Surrogate-model predictions for known or invented materials

ML-r2SCAN run on KZn₂GaSe₄ (102) surface (space group I4̄2m) finished: IP = 5.38 eV
ML-r2SCAN+rVV10 run on Li₂AlSi₂BS₈ (2̄21) surface (space group P1) finished: IP = 6.07 eV
ML-r2SCAN+rVV10 run on YAsO₃ (112̄) surface (space group P2₁/c) finished: IP = 5.96 eV
ML-r2SCAN+rVV10 run on As2H (space group C2/m), (001) surface finished: IP = 4.83 eV
ML-r2SCAN run on orthorhombic La₂TiO₅ (011) surface finished: IP = 5.64 eV
ML-r2SCAN run on LiSrAs (space group Pnma), (210) surface finished: IP = 3.90 eV
ML-r2SCAN run on NaCrSnO₄ (100) surface (space group Cmcm) finished: IP = 4.21 eV
ML-r2SCAN run on Ag2ZnGeTeS3 (space group Cm), (010) surface finished: IP = 5.78 eV
ML-r2SCAN run on RbH₂PO₃Se (112̄) surface (space group Cm) finished: IP = 5.77 eV
ML-r2SCAN run on cubic KY₃F₁₀ (111) surface finished: IP = 8.71 eV
ML-r2SCAN run on Zn₂AuLuO₄ (112̄0) surface (space group P6₃/mmc) finished: IP = 4.90 eV
ML-r2SCAN+rVV10 run on Mg₂BeZnS₄ (102) surface (space group I4̄2m) finished: IP = 6.52 eV
ML-r2SCAN+rVV10 run on Ba₆N₂S₃ (310) surface (space group C2/m) finished: IP = 2.67 eV
ML-r2SCAN+rVV10 run on CuZn2InSe4 (space group I-42m), (102) surface finished: IP = 5.26 eV
ML-r2SCAN run on Ga₇AlNb₈O₃₂ (010) surface (space group Cm) finished: IP = 7.26 eV
ML-r2SCAN+rVV10 run on CNSOF₅ (010) surface (space group Pnma) finished: IP = 8.72 eV
ML-r2SCAN+D4 run on CaRuF₅ (100) surface (space group P2₁/c) finished: IP = 5.79 eV
ML-r2SCAN run on Li₈O(WO₄)₃ (111) surface (space group Fm3̄c) finished: IP = 6.54 eV
ML-r2SCAN+rVV10 run on MgCd4Se5 (space group I-4), (100) surface finished: IP = 6.12 eV
ML-r2SCAN run on EuGaO₃ (101̄0) surface (space group P6₃/mmc) finished: IP = 5.19 eV
ML-r2SCAN run on Sr2GaSiP (space group P21/m), (100) surface finished: IP = 3.11 eV
ML-r2SCAN run on Ra₂AgScO₄ (103) surface (space group P4/mmm) finished: IP = 4.11 eV
ML-r2SCAN run on MoTeS (110) surface (space group Pnnm) finished: IP = 5.06 eV
ML-r2SCAN run on Ba₂CuAs (011̄1) surface (space group R32) finished: IP = 2.47 eV
ML-r2SCAN+rVV10 run on CrSbSi₂Te₆ (0001) surface (space group P312) finished: IP = 5.14 eV
ML-r2SCAN run on BaPbSe₂ (101̄4) surface (space group R3̄m) finished: IP = 4.40 eV
ML-r2SCAN run on spinel cadmium aluminum selenide (111) surface finished: IP = 5.40 eV
ML-r2SCAN+U run on Ca6La4Y2O15 (space group C2/m), (40-1) surface finished: IP = 4.62 eV
ML-r2SCAN+U run on Sr₂TiSiO₆ (011̄) surface (space group P1̄) finished: IP = 6.10 eV
ML-r2SCAN+rVV10 run on SrMgS₂ (101̄4) surface (space group R3̄m) finished: IP = 4.92 eV
ML-r2SCAN run on Sc(IO3)3 (space group P63), (10-10) surface finished: IP = 7.74 eV
ML-r2SCAN run on LaSiBO₅ stillwellite (101̄1) surface (space group P3₁21) finished: IP = 6.78 eV